Properties predicted by machine learning (not simulated directly)

According to ML-r²SCAN+rVV10 with HSE06 band edges, KCl (100) [Fm-3m] with a TmTl (100) [Pm-3m] overlayer (remark: this method failed a lab check; 4f levels left out) has an electron barrier of 0.41 eV.
At the ML-r²SCAN+rVV10 with HSE06 band edges level, Ba4As2O (001) [I4/mmm] with a ThSe (100) [Fm-3m] overlayer (remark: this method failed a lab check) shows an electron barrier of -0.23 eV.
At the ML-r²SCAN+rVV10 with HSE06 band edges level, LaSeF (10-10) [P63/mmc] with a WC (10-10) [P-6m2] overlayer (remark: this method failed a lab check) shows an electron barrier of 1.41 eV.
At the ML-r²SCAN+rVV10 with HSE06 band edges level, SrPo (100) [Fm-3m] with a Mo5Si3 (100) [I4/mcm] overlayer (remark: this method failed a lab check) shows an electron barrier of 0.61 eV.
At the ML-r²SCAN+rVV10 with HSE06 band edges level, Ba3P2O8 (0001) [R-3m] with a Pt (111) [Fm-3m] overlayer (remark: this method failed a lab check) shows an electron barrier of 5.46 eV.
According to ML-r²SCAN+rVV10 with HSE06 band edges, GaP (110) [F-43m] with a NbC (100) [Fm-3m] overlayer (remark: this method failed a lab check) has an electron barrier of 1.32 eV.
According to ML-r²SCAN+rVV10 with HSE06 band edges, HfSiO4 (101) [I41/amd] with a TiN (100) [Fm-3m] overlayer (remark: this method failed a lab check) has an electron barrier of 2.94 eV.
At the ML-r²SCAN+rVV10 with HSE06 band edges level, Li2Se (110) [Fm-3m] with a HfTe3 (001) [P21/m] overlayer (remark: this method failed a lab check) shows an electron barrier of 3.03 eV.